Properties predicted by machine learning for real and hypothetical materials (not calculations).

- La2ScIn2 (P4/mbm): ML-r2SCAN lightness (L*) 75
- InSiTe3 (P21/m): ML-r2SCAN+rVV10 lightness (L*) 70
- Ca2Ru3 (Cmce): ML-r2SCAN lightness (L*) 80
- AuTe2I (Pmma): ML-r2SCAN+rVV10 lightness (L*) 75
- Ga2Pd3Au3 (Pmmm): ML-r2SCAN lightness (L*) 83
- Pr3Hf7Ni2Sn5Ru3 (C2): ML-r2SCAN lightness (L*) 75
- Cr3V2Si3 (P63/mcm): ML-r2SCAN lightness (L*) 78
- Sc6MnSn2 (Immm): ML-r2SCAN lightness (L*) 74
- ZrIrRu2 (Pnma): ML-r2SCAN lightness (L*) 83
- YAl2P (P4/mmm): ML-r2SCAN lightness (L*) 82
- AuMg6Zn4 (P6/mmm): ML-r2SCAN lightness (L*) 93
- La2ZnSi3Ir7Ru9 (P-4m2): ML-r2SCAN lightness (L*) 82
- LaHfScIr2 (I-4m2): ML-r2SCAN lightness (L*) 75
- PdMgAuBi (F-43m): ML-r2SCAN lightness (L*) 83
- SrCuBi (P63/mmc): ML-r2SCAN+rVV10 lightness (L*) 80
- Tb3Ti2Mn6Pd (Cmcm): ML-r2SCAN lightness (L*) 77